A machine-learned model estimated all of the following values to approximate the stated functional; they are not calculations or measurements. Some random noise has been added.

For Mo(110)/rock salt-structured ZrN(110) with H at an areal density of 13.5 nm^-2 between film and substrate (remark: not checked against measurements), the relaxed separation work (lower of the values for leaving the impurity on the film or on the substrate) expected from surrogate r2SCAN meta-GGA is 2.27 J m⁻².
The surrogate r2SCAN meta-GGA data give the interfacial work of separation for Co(0001)/ZrO2(101) (tetragonal zirconia type) with 4.4e14 S atoms per square centimetre between film and substrate (remark: not checked against measurements) as about 0.0 J m⁻².
The surrogate r2SCAN+rVV10 functional places the interfacial work of separation (both surfaces relaxed, impurity retained by the one that binds it more strongly) for a film of In(101) on MoSi-terminated A15-structured Mo3Si(001) with 1.2e15 atoms/cm² of Cr at the interface (remark: this method has passed no lab check, and failed one on pairs that react) at 3.13 J m⁻².
The surrogate r2SCAN meta-GGA value of the relaxed interfacial work of separation for Au(111) deposited over S at 13.1 atoms per nm² on rock salt-structured NbC(110) (remark: not checked against measurements) is about 0.3 J m⁻².
For the Cu(111)/shcherbinaite-structured V2O5(001) stack with 9.8 atoms of C per square nanometre between the layers (remark: this method failed a lab check: a work of adhesion's change between two substrates), we find the surrogate r2SCAN+rVV10 impurity-modified work of separation to be 0.6 J m⁻².
Within surrogate r2SCAN+rVV10, the film-substrate work of separation (including relaxation, with the impurity remaining on the surface where it is more stable) for the Cu(111)/FeSi-structured RhSi(001) interface with an amount of F equivalent to 0.67 ML (remark: this method has passed no lab check, and failed one on pairs that react) comes to 0.5 J m⁻².
Our surrogate r2SCAN meta-GGA estimate of the relaxed interfacial work of separation for Ag(111) on fluorite-structured NiSi2(111) with an amount of S equivalent to 0.57 ML trapped beneath the film (remark: not checked against measurements) is 0.3 J m⁻².
Here the work of adhesion (energy per area to part the interface into relaxed surfaces, leaving the impurity where the energy is lower) for TiN(001) on CrB-structured NbB(010) with 8.4 atoms of Ti per square nanometre between them (remark: this method has passed no lab check, and failed one on pairs that react) is given by surrogate r2SCAN+rVV10 as 3.0 J m⁻².
Result for baryte-structured BaSO4(100) coated with Au(111), with 1/2 ML of Cl at the boundary (remark: not checked against measurements), surrogate r2SCAN meta-GGA level, separation energy per unit area (after relaxation, impurity kept on the side that minimizes the energy): about 0.1 J m⁻².
According to surrogate r2SCAN+rVV10, the relaxed film-substrate work of separation for the Ga(010)/rock salt-structured VN(110) boundary decorated with 5.9e14 Si atoms per square centimetre (remark: this method has passed no lab check, and failed one on pairs that react) equals 2.2 J m⁻².
